NbFeZn (space group P63/mmc) by ML-r²SCAN → DOS at E_F 0.57 per eV per atom
orthorhombic KEuCdO3 (space group Cmcm, no. 63) by ML-r²SCAN+U → hole effective mass along the c axis 4 mₑ
monoclinic Mg2Be4Zn2CdS9 (space group Cc, no. 9) by ML-r²SCAN and r²SCAN+rVV10 → lattice contribution to the static dielectric constant 3.1
monoclinic BaCaCuO3 (space group C2/m, no. 12), calculated at 300 K by ML-r²SCAN → 100 × κ_C/(κ_P + κ_C) 7
tetragonal Be2InNbO6 (space group I4/m, no. 87) by ML-DD-r²SCANH with spin-orbit coupling → energy by which the lowest direct gap exceeds the band gap with the DD-r2SCANH functional 0.09 eV
trigonal ErGa3Cl12 (space group P3_112, no. 151) by ML-r²SCAN+rVV10 (remark: 4f levels left out) → ∂E_g/∂p -52 meV/GPa
monoclinic Ag16CuHg8Sr7Se8O24 (space group Cm, no. 8) by ML-r²SCAN+rVV10 → maximum atomic magnetic moment μ_max 0.4 Bohr magnetons
orthorhombic Mg9Mn2Nb9Cr6Ge29 (space group Pmmn, no. 59) by ML-r²SCAN → cohesive energy 4.1 eV atom⁻¹
monoclinic Ba3CeTh2N6 (space group C2/m, no. 12) by ML-r²SCAN shifted to the HSE06 gap → zero-frequency electronic birefringence Δn(0) 0.08
tetragonal Bi2Rh3AgSi4 (space group P-4m2, no. 115) by ML-r²SCAN → solar absorptance of an opaque sample 39 %
cubic Ca11Li5Ba14N6 (space group F-43m, no. 216) by ML-r²SCAN → DOS at E_F 0.49 per eV per atom
monoclinic CsTbGeS4 (space group P2_1, no. 4), calculated at 300 K by ML-r²SCAN+rVV10 → 100 × κ_C/(κ_P + κ_C) 9
hexagonal YbCdPb (space group P-62m, no. 189) by ML-r²SCAN → ρλ 66 ×10⁻¹⁶ Ω m²
Ba14Zr13Sn2O22 (space group C2/m) by ML-r²SCAN → density 6.0 g/cm^3
triclinic RuSi4P4 (space group P1, no. 1), S substituting for P, growth conditions most conducive to defect formation by ML-r²SCAN with HSE06 band edges (remark: further charges may be stable) → E_form at the VBM (q = 0) 1.7 eV
orthorhombic Sr2Al2O5 (space group Ima2, no. 46), N substituting for O, growth conditions most conducive to defect formation by ML-r²SCAN with HSE06 band edges (remark: further charges may be stable) → E_form at the VBM (q = -1) 3.9 eV